Predictions of a model fitted to DFT.

amorphous Al38Ta27La23Ge12 oxide by an ML model of a learned potential => density 5.50 g cm⁻³
Ag0.5Na0.5NbO3/KNb0.25Ta0.75O3 interface, (001) orientation, at the in-plane lattice constant of SrTiO3 by an ML model of a dielectric-dependent hybrid + SOC (remark: this method failed a lab check) => valence band offset (Na0.5Ag0.5NbO3 relative to KTa0.75Nb0.25O3) 0.91 eV
ZrRhGe2 (P4/nmm, #129) by ML-r2SCAN => G 75 GPa
trimolybdenum silicide deposited on diamond(111) by ML-r2SCAN => interfacial energy 3.69 J m-2
TeGe64 (R-3m), interstitial H by an ML model of the study of a defect (r2SCAN, against HSE06's band edges) (remark: further charges may be stable) => ΔHf of the defect at EF = E_VBM + Eg/2 in its most favorable growth limit 1.71 eV
glassy phosphorus niobium bismuth oxide (P0.47Nb0.35Bi0.18O2.32) by ML-r2SCAN+rVV10 (remark: a learned potential made the glass) => E-modulus 55 GPa
RhBi2 deposited on SiGe(100) by ML-r2SCAN with HSE06 band edges (remark: this method failed a lab check) => Schottky barrier to the conduction band 0.77 eV
Ru2Ga (Pbcn, #60) by ML-r2SCAN => average linear thermal expansion coefficient at 300 K 8.8 10⁻⁶/K
glassy strontium silicon lanthanum oxide (Sr0.56Si0.39La0.05O1.415) by ML-r2SCAN (remark: a learned potential made the glass) => predicted band gap Eg including band-tail states 4.05 eV
tungsten(110) contact to ML palladium diselenide by ML-r2SCAN+rVV10 => work of separation without relaxation 4.88 J m-2
KSr2Hg2V3O12 (I41/acd, #142) by ML-r2SCAN => effective mass of holes 5.0 m_e
amorphous Se55Bi31Ti14 oxide by ML-r2SCAN with HSE06's shift (remark: a learned potential made the glass; this method failed a lab check) => predicted Tauc-plot optical bandgap 3.96 eV
Ca2UAl2Si4 (Pmma, #51) by ML-r2SCAN => incompressibility 70 GPa
arsenic telluride (100) (C2/m)/lithium iodide (100) (Fm-3m) by ML-r2SCAN+rVV10 (remark: this method failed a lab check) => interfacial work of separation 0.19 J m-2
glassy silicon aluminum phosphorus oxide (Si0.48Al0.33P0.19O1.93) by ML-r2SCAN with HSE06's shift (remark: a learned potential made the glass; this method failed a lab check) => predicted Tauc-plot optical bandgap 6.99 eV
Hf on F-terminated diamond(110) by ML-r2SCAN => interfacial energy -3.69 J m-2